crystal & space group & system & theory & remark & result \\
\hline
Co$_2$AlB$_2$ & Cmmm, #65 & (010) slab & ML-RPBE & - & E$_{ad}$ of H using RPBE -0.17 eV \\
film of Sr(001) on YAlO$_3$(100) (orthorhombic perovskite type) & - & - & ML-r²SCAN+rVV10 & this method failed a lab check & work of interfacial separation per unit area 1.02 J/m² \\
Zn11Al4 & P42/mnm & (211) surface & ML-r²SCAN & - & surface energy γ 0.74 J/m² \\
BaVS3 & Cc & Ba migration by the vacancy mechanism, charge: 1, path: the easiest & ML-HSE06 on a learned potential's paths & - & activation barrier for hopping 1.03 eV \\
ZrTe$_2$/ML ZrNCl & - & - & ML-r²SCAN+rVV10 with HSE06 band edges & this method failed a lab check & n-type barrier height 0.40 eV \\
CoAu$_2$Ge$_4$ & C2/m, #12 & - & ML-r²SCAN & - & bulk elastic modulus 105 GPa \\
Ga$_{0.875}$In$_{0.125}$Sb/AlAs heterojunction, pseudomorphic on GaAs(001) & - & - & ML-HSE06 + SOC & this method failed a lab check & band offset VBM(In$_{0.125}$Ga$_{0.875}$Sb) − VBM(AlAs) 1.81 eV \\
Be$_2$Zn$_2$Cd$_2$Te$_4$PbS$_3$ & Pmma, #51 & 300 K & ML-r²SCAN+rVV10 & - & κ$_{lat}$ without phonon-isotope scattering 1.50 W/(m K) \\
K3USe3S & P2/c & - & ML-r²SCAN+rVV10 & - & estimated VBM–CBM gap 1.08 eV \\
ordered CaSe$_{0.5}$S$_{0.5}$ & R$\bar{3}$m, #166 & (10$\bar{1}$4) slab & ML-r²SCAN+rVV10 & - & ionization potential (IP) 4.94 eV \\
Ba$_2$In$_6$Si$_5$Ge & P3m1, #156 & - & ML-r²SCAN & - & resistivity ρ at 300 K 58 μΩ cm \\
InP/InAs0.5P0.5 on GaAs(001) & - & - & ML-HSE06 + SOC & this method failed a lab check & band offset VBM(InP) − VBM(InAs$_{0.5}$P$_{0.5}$) -0.35 eV \\
CsKPb2Cl6 & Amm2 & - & ML-r²SCAN+rVV10 & - & conduction-band effective mass 0.43 m_0 \\
Cs3RbI4 & Im-3m & - & ML-r²SCAN+rVV10 & - & enthalpy of formation -1.75 eV atom⁻¹ \\
Cu4Sn2Al & R-3m & - & ML-r²SCAN & - & modulus of rigidity 35.7 GPa \\
Pd$_5$B$_2$ on an InGaP$_2$(110) substrate & - & - & ML-r²SCAN & - & interface energy 0.35 J/m² \\